Calculated results with some random noise added

## polar orthorhombic HfO2, substitutional N on the O site and substitutional Al on the Hf site on neighbouring sites
approximate HSE06 results
binding energy of the neutral pair: 1.38 eV